Estimates, from a fitted model

# ML-estimated bulk modulus [GPa]; ML-estimated Debye temperature θ_D [K]; ML-estimated ΔH_f [eV/atom]
Mg2H6Ni, 62 600 -0.21
Zr0.95Ti0.05O2, 180 590 -3.76
BiAsF8, 24 210 -2.26
I41/amd Sn0.99Ge0.01, 53 200 -0.04
EuCu1.76As1.7Sb0.3, 61 220 -0.66
Ca3Sb2Ge3O12, 72 360 -2.33
HgNa2Br2Cl2O12, 24 230 -0.49
Ba2H6IBr3, 18 160 -1.16
Mn2TlSe2, 35 160 -0.66
LaN0.9306O0.0094, 120 360 -1.62
Ge4Zr5, 130 380 -0.95
ZrBa2Cs2I2O12, 60 280 -1.99
Be0.2Ni0.8F2, 90 470 -2.46
Cu4Sb9.8Si2.2, 62 230 -0.02
HZnPO4, 44 360 -2.09
Ta2Mn3.94Co0.06O9, 150 420 -2.56